Calculated results with some random noise added

Formula & Symmetry & System & Functional & Result \\
\hline
zinc-blende ZnTe & - & migration of the Sb interstitial, singly positive & approximate hybrid DFT (HSE06) & migration barrier for 3D diffusion 0.91 eV \\
wurtzite ZnO & - & migration of the $\mathrm{C_{O}}$–$\mathrm{Vac_{O}}$ pair, net charge 0 & approximate DFT (r2SCAN) & migration barrier for 3D diffusion 1.86 eV \\
ZnSe & F-43m & Na migration by the interstitial mechanism, zinc-blende, charge +1 & approximate DFT (r2SCAN) & migration barrier for 3D diffusion 1.06 eV \\
bixbyite In$_{2}$O$_{3}$ & - & migration of the Ca interstitial, doubly positive & approximate DFT (r2SCAN) & migration barrier for 3D diffusion 1.14 eV \\
corundum Al$_{2}$O$_{3}$ & - & migration of the Cl interstitial, singly positive & approximate hybrid DFT (HSE06) & migration barrier for 3D diffusion 1.45 eV \\
4H-SiC & - & migration of the $\mathrm{Bi_{Si}}$–$\mathrm{Vac_{Si}}$ pair, doubly negative, unpaired electrons: 1 & approximate DFT (r2SCAN) & E$_{m}$ in the (0 0 1) plane 3.31 eV \\
β-Si$_{3}$N$_{4}$ & - & migration of the Ge interstitial, net charge 0 & approximate DFT (r2SCAN) & migration barrier E$_{m}$ in the [0 0 1] direction 0.26 eV \\
zinc-blende ZnS & - & migration of the Hf interstitial, doubly positive & approximate hybrid DFT (HSE06) & migration barrier for 3D diffusion 1.22 eV \\